| Formula | Theory | Remark | Formation energy [eV/atom] |
|---|---|---|---|
| amorphous As14Te72Ge14 | ML-r2SCAN+D3 | a learned potential made the glass | 0.1 |
| amorphous Al49Si29Y22 oxide | ML-DFT (r2SCAN) | a learned potential made the glass | -3.2 |
| Si–Ta–Y–O–N glass (26.3 at.% Si, 6 at.% Ta, 3.2 at.% Y, 48.3 at.% O and 16.1 at.% N) | ML-DFT (r2SCAN) | a learned potential made the glass | -2.4 |
| GaSiTeSe glass (atomic ratio Ga:Si:Te:Se = 19:8:19:54) | ML-r2SCAN+D3 | a learned potential made the glass | -0.3 |
| Si30.5Al2.1Mg1.7O65.8 glass | ML-DFT (r2SCAN) | a learned potential made the glass | -2.9 |
| amorphous Ta50Si50 oxynitride with 30% N | ML-DFT (r2SCAN) | a learned potential made the glass | -2.3 |
| Si–Sr–O–N glass (27.4 at.% Si, 10.6 at.% Sr, 55.2 at.% O and 6.8 at.% N) | ML-DFT (r2SCAN) | a learned potential made the glass | -2.8 |
| amorphous Al68La17Y15 oxide | ML-DFT (r2SCAN) | a learned potential made the glass | -3.3 |
| amorphous Ge47Se40S13 | ML-r2SCAN+D3 | a learned potential made the glass | -0.2 |
| GaS glass (atomic ratio Ga:S = 39:61) | ML-r2SCAN+D3 | a learned potential made the glass | -0.7 |
| Al20Si14.5Ta1.8O63.6 glass | ML-DFT (r2SCAN) | a learned potential made the glass | -3.0 |
| Sc–Ta–O–N glass (18.2 at.% Sc, 16.1 at.% Ta, 61.7 at.% O and 3.9 at.% N) | ML-DFT (r2SCAN) | a learned potential made the glass | -3.0 |
| GaTeS glass (atomic ratio Ga:Te:S = 17:23:60) | ML-r2SCAN+D3 | a learned potential made the glass | -0.2 |
| amorphous Si40Sn18S24Se18 | ML-r2SCAN+D3 | a learned potential made the glass | -0.2 |
| amorphous Si47Al31La22 oxynitride with 12% N | ML-DFT (r2SCAN) | a learned potential made the glass | -2.9 |
| amorphous Si59Al27Y14 oxynitride with 35% N | ML-DFT (r2SCAN) | a learned potential made the glass | -2.4 |
| Sc17.9Si16.4Mg3O62.7 glass | ML-DFT (r2SCAN) | a learned potential made the glass | -3.3 |
| Mg15Al13.8Si6.5Ti5.3O59.3 glass | ML-DFT (r2SCAN) | a learned potential made the glass | -3.0 |
| Si22.1Y8.8Mg5.9O63.2 glass | ML-DFT (r2SCAN) | a learned potential made the glass | -3.1 |
| GeSbTe glass (atomic ratio Ge:Sb:Te = 15:14:71) | ML-r2SCAN+D3 | a learned potential made the glass | 0.0 |
| GeSbS glass (atomic ratio Ge:Sb:S = 25:7:68) | ML-r2SCAN+D3 | a learned potential made the glass | -0.2 |
| AlSbTe glass (atomic ratio Al:Sb:Te = 16:17:67) | ML-r2SCAN+D3 | a learned potential made the glass | -0.1 |
| amorphous Si84Y16 oxynitride with 34% N | ML-DFT (r2SCAN) | a learned potential made the glass | -2.3 |
| Si20.1Sr13.1Y5.4O61.4 glass | ML-DFT (r2SCAN) | a learned potential made the glass | -3.2 |